Provenance: each value below was estimated by a machine-learned model emulating the named method, and none was calculated or measured. Some random noise has been added.

With the ML-r2SCAN functional, the bulk-to-interface transfer energy (dopant energy at the best interface site minus that in the semiconductor) for Sr5Si3 on SiGe(001) with the N_Si substitutional defect at the interface (remark: an idealized interface) works out to -3.5 eV.
In this work, the interface segregation energy (referenced to the dopant inside the semiconductor, negative if the best interface site attracts it) for an interface between Sr5Ge3 and Ge(110) containing an interstitial Ag atom (remark: an idealized interface) at the ML-r2SCAN level is -1.79 eV.
Property: segregation energy (best interface site versus semiconductor bulk, negative values favour pile-up); system: ScGa3 (relaxed from COD 1523115) on Si(110) with one B atom in place of a host Si atom at the interface (remark: an idealized interface); ML-r2SCAN value: -1.3 eV.
For the Sb-on-Si substitution sitting between the Rh2Si film and the Si(110) surface (remark: an idealized interface), ML-r2SCAN gives the segregation energy per atom (most stable interface position minus a position inside the semiconductor) as -1.0 eV.
The ML-r2SCAN functional places the interface segregation energy for the Pd_i defect where Hf2Cu (relaxed from COD 1524980) meets SiGe(110) (remark: an idealized interface) at -1.8 eV.
ML-r2SCAN dopant segregation energy (best interface site relative to the semiconductor interior, negative if the interface is preferred) for interstitial Ag sitting between the Hf4CuSi4 film and the SiGe(110) surface (remark: an idealized interface): -2.4 eV.
Within ML-r2SCAN, the segregation energy per dopant atom for an interstitial Zn atom sitting between the VGe2 film and the SiGe(110) surface (remark: an idealized interface) comes to -2.1 eV.
System: Ta at an interstitial site at an interface site in the V5Si3/Ge(001) stack (remark: an idealized interface); functional: ML-r2SCAN; segregation energy per dopant atom: about -3.96 eV.
